Machine-learning estimates.

selenium in P3₁21, trigonal, Br_{Se} defect
functional: ML-DD-RSH-CAM
remark: further charges may be stable
acceptor ionization energy (1-/0): 1.05 eV

Zr₂N₂S (0001) on Bi₂Sn₂O₇ (110)
functional: ML-r2SCAN+rVV10 with HSE06 band edges
valence band step from Bi₂Sn₂O₇ to Zr₂N₂S: 1.75 eV

Na₂Cd(AsO₄)F in Pnma, orthorhombic
functional: ML-r²SCAN
remark: without LO-TO splitting
highest phonon wavenumber at q = 0 (without LO–TO splitting): 876 1/cm

YRh₂B₂ in Fddd, orthorhombic
functional: ML-r²SCAN
intraband plasma frequency: 3.85 eV